Rough figures, taken from calculations and perturbed at random

With approximate DFT-HSE06, we obtain for F on O's site next to interstitial F in bixbyite In2O3 in Ia-3 (remark: F_i can rearrange into a lower defect) a pair binding energy ((F(O)-F(i))^0 from F(O)^+1 + F(i)^-1, energy cost of separating the pair) of 1.2 eV.

With approximate DFT-HSE06, we obtain for a vacancy of O next to a vacancy of O in rhombohedral LaAlO3 in R-3c a pair binding energy (Fermi level at the valence band maximum, energy cost of separating the pair) of -0.29 eV.

Calculations on a pair made of H at an interstitial site and a substitutional As impurity at the Si site in alpha-quartz silica in P3_221, trigonal with approximate DFT-HSE06 yield a pair binding energy (Fermi level in the middle of the gap, energy cost of separating the pair) of 2.31 eV.

Calculations on a pair made of a Te substitutional and a Bi substitutional in silicon (Si) with approximate DFT-HSE06 yield a pair binding energy ((Bi(Si)-Te(Si))^+3 from Bi(Si)^+1 + Te(Si)^+2, energy cost of separating the pair) of -0.8 eV.